| Compound | Symmetry | Functional | Remark | Result |
|---|---|---|---|---|
| C<sub>16</sub>H<sub>14</sub>Cl<sub>4</sub>OS | P-1, #2 | ML-r2SCAN | - | r2SCAN gap without the coupling 3.12 eV |
| Hf (0001) on top of LaAlO<sub>3</sub> (10−10) (rhombohedral perovskite type) | - | ML-r2SCAN+rVV10 | this method failed a lab check | work of adhesion (at most twice the metal's surface energy) 1.99 J/m² |
| Sr7La8Sc8Zn8Ag | R3m | ML-r2SCAN | - | interband ε2 (0.75 eV) 47.8 |
| GeTiTeO<sub>6</sub> | P-31c, #163 | ML-HSE06 | - | refractive index 2.33 |